These calculated values have been blurred a little, so none is exact

We ran approximate HSE06 on aluminum in place of one zirconium atom paired with a tantalum atom occupying a hafnium site in HfZrO4 in Pc (an ordered alloy) and found that its association energy for Al_Zr(-1) + Ta_Hf(-1) → Al_Zr–Ta_Hf(-2) is -0.16 eV.
We ran approximate HSE06 on scandium replacing an aluminum atom beside lithium replacing an aluminum atom in wurtzite AlN and found that its binding energy of the neutral pair is -0.01 eV.
When one F atom in place of a host O atom next to F on the O sublattice in cubic Sc2O3 in Ia-3 is calculated with approximate HSE06, the pair binding energy for a Fermi level at mid-gap is -0.19 eV.
We ran approximate HSE06 on N replacing an O atom beside Mg in place of one Hf atom in monoclinic HfO2 (remark: the host may rearrange around Mg_Hf–N_O(+5); Mg_Hf–N_O(+5) may not be converged; the host may rearrange around Mg_Hf(+1)) and found that its binding energy (positive if they attract) (Mg_Hf(+1) + N_O(+4) → Mg_Hf–N_O(+5)) is 1.74 eV.
We ran approximate HSE06 on the Na_Sr-Na_Sr pair in tetragonal SrTiO3 in I4/mcm (remark: sensitive to the host's soft mode; the perfect host can distort, which the reference lacks) and found that its complex binding energy for total charge -2 is -0.31 eV.
We ran approximate HSE06 on Hf at a site normally held by Si in the first coordination shell of substitutional B on the Si site in β-Si3N4 (remark: some electrons of B_Si–Hf_Si(-2) may be the host's own) and found that its fixed-charge binding energy (q = -2) is 0.41 eV.
We ran approximate HSE06 on a nearest-neighbor pair of the Ge vacancy and As at a Ge site in rutile GeO2 (remark: the host may rearrange around As_Ge–v_Ge(0); As_Ge–v_Ge can rearrange into a lower defect; v_Ge(0) can rearrange into a lower defect; the host may rearrange around v_Ge(0); v_Ge can rearrange into a lower defect) and found that its binding energy for all-neutral constituents is 2.42 eV.
When S on O's site next to Sn on Ga's site in β-Ga2O3 is calculated with approximate HSE06 (remark: S_O–Sn_Ga(+5) may not be converged; S_O(+4) may not be converged; the host may rearrange around S_O(+4)), the binding energy associated with S_O(+4) + Sn_Ga(+1) → S_O–Sn_Ga(+5) is -1.75 eV.
When titanium replacing a silicon atom next to the silicon vacancy in 4H-SiC in P63mc is calculated with approximate HSE06 (remark: Ti_Si–v_Si(-1) can rearrange into a lower defect; Ti_Si–v_Si can rearrange into a lower defect; v_Si can rearrange into a lower defect), the binding energy (positive if they attract) (Ti_Si(0) + v_Si(-1) → Ti_Si–v_Si(-1)) is 0.33 eV.
When Al on Si's site next to S on O's site in α-quartz SiO2 in P3221 is calculated with approximate HSE06, the complex binding energy, Al_Si(-1) + S_O(0) → Al_Si–S_O(-1) is -0.11 eV.
When Se on Si's site next to interstitial H in diamond cubic Si is calculated with approximate HSE06, the reaction energy gain for Se_Si(0) + H_i(+1) → Se_Si–H_i(+1) is 2.04 eV.
We ran approximate HSE06 on the 1NN complex of a single Si atom replacing Ga with a single Mg atom replacing Ga in hexagonal GaN and found that its defect-pair binding energy for Mg_Ga(-1) + Si_Ga(+1) → Mg_Ga–Si_Ga(0) is 0.72 eV.
When Si on Zr's site next to Y on Zr's site in monoclinic ZrO2 is calculated with approximate HSE06 (remark: the host may rearrange around Si_Zr–Y_Zr(+1)), the pair binding energy (Si_Zr(+1) + Y_Zr(0) → Si_Zr–Y_Zr(+1)) is 0.34 eV.
When the nearest-neighbour pair of Na on the Zn sublattice and a vacancy on the Zn sublattice in zinc-blende ZnS is calculated with approximate HSE06 (remark: the host may rearrange around Na_Zn–v_Zn(0); Na_Zn–v_Zn can rearrange into a lower defect), the binding energy with pair and constituents neutral is 0.93 eV.
We ran approximate HSE06 on C on B's site next to a vacancy of B in bulk hexagonal BN (remark: v_B can rearrange into a lower defect) and found that its pair binding energy at total charge 0 is 1.42 eV.
When La on Hf's site next to Ti on Hf's site in HfSiO4 in I41/amd is calculated with approximate HSE06, the fixed-charge binding energy (q = 0) is 0.82 eV.